Throughout this document, values are a machine-learned model's estimates of what the named functional would produce, not calculations or measurements. Some random noise has been added.

The ML-predicted HSE06 hybrid DFT Eb for neutral pair from neutral constituents (energy cost of separating the pair) for the Hf_i–Pd_Si pair in diamond cubic silicon (Fd-3m) is 1.8 eV.
Checked the ML-predicted HSE06 hybrid DFT pairing energy for neutral defects (positive = bound) for the (Pd_i–Nb_Si) defect complex in diamond cubic Si (Fd-3m) and got 1.7 eV.
The ML-predicted HSE06 hybrid DFT value of the pair binding energy (neutral defects, energy cost of separating the pair) for Cl on As's site next to interstitial C in zinc-blende AlAs (F-43m) is about 2.8 eV.
Evaluating the work of separation for Nb-terminated NbB2 (0001) covered first with Ti at an areal density of 6.7 nm^-2 and then with Pb (111) (remark: this method has passed no lab check, and failed one on pairs that react) with ML-predicted r2SCAN+rVV10 gives about 2.8 J/m^2.
Entry for a pair made of S in an interstitial position and Li in an interstitial position in diamond cubic silicon (Fd-3m, #227): ML-predicted HSE06 hybrid DFT binding energy of the complex for neutral pair from neutral constituents (energy released on pairing) = 0.75 eV.
The ML-predicted r2SCAN meta-GGA value of the segregation energy (minimum dopant energy over interface sites minus its energy within the semiconductor) for the LaSi2/SiGe (100) heterointerface hosting interstitial Ta (remark: an idealized interface) is -1.96 eV.
The interstitial detachment energy (cost of moving the added interstitial far from the cluster, all species neutral) that ML-predicted HSE06 hybrid DFT assigns to the Fe interstitial added to a single Be3V defect in diamond cubic Si (Fd-3m) is 1.9 eV.
ML-predicted r2SCAN meta-GGA | NiGe on Si (111) with one N atom in place of a host Si atom at the interface (remark: an idealized interface) | energy of segregation (dopant at the optimal interface site minus dopant in the semiconductor) | -1.29 eV
Within the ML-predicted HSE06 hybrid DFT approximation, the neutral-pair binding energy (positive when the pair is more stable than its separate neutral parts) for substitutional Ga on the Mo site immediately neighbouring the W adatom in 1L MoS2 takes the value 3.0 eV.
When the TiN (001)/NaCl (001) stack with a sheet density of 6.5e14 H atoms per cm² between the layers (remark: not checked against measurements) is treated with ML-predicted r2SCAN meta-GGA, the work of separation is about 0.01 J/m^2.
Checked the ML-predicted HSE06 hybrid DFT E_bind (positive if bound) for neutral defects for the Mg–Pd complex (MgGe–PdGe) in Ge and got 1.2 eV.
Here the pairing energy (positive if bound) for neutral pair from neutral constituents for a pair made of P at a substitutional site and Mn at a substitutional site in C (No. 227) is given by ML-predicted HSE06 hybrid DFT as about 3.8 eV.
Here the binding energy (neutral defects, energy cost of separating the pair) for Au_Ge-Na_Ge in Ge is given by ML-predicted HSE06 hybrid DFT as about 1.6 eV.
